Estimated by a model fitted to DFT

HfZrO4 (Pc), In_Zr-Li_i complex, an ordered alloy; surrogate HSE06 (remark: shallow levels aren't counted); energy of the +1/0 transition above the valence band top 0.49 eV
sinoite (Si2N2O), P substituting for Si with interstitial Li as its nearest neighbour; estimated HSE06 (remark: shallow levels aren't counted); ε(+2/0) above the valence band maximum 3.31 eV
diamond-cubic Ge (Fd-3m), Ga on Ge's site next to Zn on Ge's site; surrogate HSE06 (remark: shallow levels aren't counted); energy of the -1/-2 transition above the valence band top 0.27 eV
wurtzite AlN (P63mc), C_N-Cd_Al pair; ML-estimated HSE06 (remark: shallow levels aren't counted); 0/-1 thermodynamic level (from VBM) 1.43 eV
SiGe, ordered as zinc blende (the real alloy is random), Au_Si-N_i pair; estimated HSE06 (remark: shallow levels aren't counted); transition level for -1/-2 relative to the VBM 0.88 eV
diamond cubic Si, complex of an extra Na atom between lattice sites and one Cl atom in an interstitial position at nearest-neighbour separation; surrogate HSE06 (remark: shallow levels aren't counted); +2/+1 charge-state transition energy above the VBM 0.7 eV
h-BN (P63/mmc), Mg replacing a B atom paired with a Se_N substitution; ML-predicted HSE06 (remark: shallow levels aren't counted); thermodynamic +2/+1 level above the valence band 0.51 eV
bixbyite Y2O3, Co_i interstitial beside a silicon atom occupying an oxygen site; surrogate HSE06 (remark: shallow levels aren't counted); transition level above valence band (+8/+7) 1.09 eV
bixbyite In2O3, interstitial Fe beside the O vacancy; ML-predicted HSE06 (remark: shallow levels aren't counted); thermodynamic +2/+1 level above the valence band 2.39 eV
monoclinic ZrO2, nearest-neighbor pair of interstitial Be and Fe substituting for Zr; estimated HSE06 (remark: shallow levels aren't counted); transition level above valence band (+3/+2) 0.27 eV
InGaZnO4 (P2/m), Y substituting for Zn and P at a site normally held by In on neighbouring sites, an ordered alloy; estimated HSE06 (remark: shallow levels aren't counted); +3/+1 level, VBM-referenced 2.47 eV
CuAu-type InGaAs2, single Ni atom replacing Ga directly beside Nb at a site normally held by In, an ordered alloy; surrogate HSE06 (remark: shallow levels aren't counted); ε(+1/-1) − E_V 0.5 eV
cubic BAs (F-43m), complex of Y at a site normally held by B and the Y-on-B substitution at nearest-neighbour separation; ML-HSE06 (remark: shallow levels aren't counted); +1/0 level relative to the VBM 0.07 eV
monoclinic HfO2 (P21/c), interstitial Cu next to interstitial Fe; surrogate HSE06 (remark: shallow levels aren't counted); E(-1/-2) − E_VBM 5.57 eV
monoclinic Ga2O3, nearest-neighbor pair of interstitial Fe and substitutional Ti on the Ga sublattice; ML-predicted HSE06 (remark: shallow levels aren't counted); +3/+2 level, VBM-referenced 1.73 eV
zircon-type HfSiO4, Ga on Si's site next to Na on Hf's site; ML-estimated HSE06 (remark: shallow levels aren't counted); energy of the +1/0 transition above the valence band top 0.43 eV
alpha-Al2O3, Re_Al-Cu_i pair; estimated HSE06 (remark: shallow levels aren't counted); transition level above valence band (0/-1) 6.57 eV
bixbyite Sc2O3, Ag on Sc's site next to C on O's site; ML-HSE06 (remark: shallow levels aren't counted); transition level above valence band (-1/-2) 3.82 eV
β-Si3N4, strontium on the silicon site next to yttrium substituting for silicon; ML-predicted HSE06 (remark: shallow levels aren't counted); transition level for +2/+1 relative to the VBM 0.15 eV
α-quartz SiO2 (P3221), interstitial Cu next to interstitial K; ML-HSE06 (remark: shallow levels aren't counted); location of ε(+3/+2) above the valence band edge 0.94 eV
zinc-blende ZnTe, nearest-neighbour pair of B occupying one Zn site and N on the Te sublattice; ML-HSE06 (remark: shallow levels aren't counted); transition level above valence band (0/-2) 2.13 eV
alpha-SnO (P4/nmm), P on the O sublattice paired with one N atom in place of a host O atom at nearest-neighbour distance; ML-estimated HSE06 (remark: shallow levels aren't counted); E(0/-1) − E_VBM 0.33 eV
α-GaN, O_N substitution paired with W replacing a Ga atom; surrogate HSE06 (remark: shallow levels aren't counted); +4/+3 thermodynamic level (from VBM) 0.43 eV
diamond, Si_C-Sn_C complex; ML-HSE06 (remark: shallow levels aren't counted); transition level for +1/0 relative to the VBM 1.18 eV